Estimates for ideal, clean interfaces

We ran surrogate r²SCAN+rVV10 on ZrSi$_2$(001) with a BaAg$_2$(011) overlayer and found that its ideal work of separation is 1.4 J m-2.
We ran surrogate r²SCAN+rVV10 on YOF(0001) with a WSi$_2$(110) overlayer (remark: this method failed a lab check: work of separation) and found that its ideal work of separation is 0.6 J m-2.
When V$_2$MoO$_8$(010) with a SrTiO$_3$(110) overlayer is calculated with surrogate r²SCAN+rVV10, the ideal work of separation is 2 J m-2.
When LaGa$_2$(0001) with an Ag$_3$Sn(001) overlayer is calculated with surrogate r²SCAN+rVV10, the ideal work of separation is 2.1 J m-2.
When ZnP$_2$(001) with a TiSi$_2$(010) (Cmcm) overlayer is calculated with surrogate r²SCAN+rVV10 (remark: this method failed a lab check: work of separation), the ideal work of separation is 1.8 J m-2.
When SiO$_2$(101) (I-42d) with an AlB$_2$(10-11) overlayer is calculated with surrogate r²SCAN+rVV10 (remark: this method failed a lab check: work of separation), the ideal work of separation is 2 J m-2.
We ran surrogate r²SCAN+rVV10 on Im-3m Mo(110) on Pnnm CuSe2(010) and found that its ideal work of separation is 3.3 J m-2.
We ran surrogate r²SCAN+rVV10 on P21/m MoTe2(001) on Cmc21 Ag2GeS3(100) (remark: this method failed a lab check: work of separation) and found that its ideal work of separation is 0.3 J m-2.
When Pbam Bi2Al4O9(010) on P63/mmc LiNbO2(0001) is calculated with surrogate r²SCAN+rVV10, the ideal work of separation is 0.8 J m-2.
We ran surrogate r²SCAN+rVV10 on Ti$_3$Ge(110) with a Pd$_{16}$S$_7$(110) overlayer and found that its ideal work of separation is 3.7 J m-2.
We ran surrogate r²SCAN+rVV10 on AgCd$_2$GaS$_4$(100) with a BaSe(100) overlayer and found that its ideal work of separation is 0.9 J m-2.
We ran surrogate r²SCAN+rVV10 on Ni(001)/rutile-type GeO$_2$(100) (remark: this method failed a lab check: a work of adhesion's change between two substrates) and found that its ideal work of separation is 1.6 J m-2.